Learned estimates of DFT results for real and hypothetical materials (not first-principles results)

Within ML-r2SCAN+rVV10 with HSE06 band edges, P63/mmc AgAlO2(10-10) on P-4m2 HgSrTe2(100) [zincblende (110)] is found to have a valence band step from HgSrTe2 to AgAlO2 of -1.7 eV.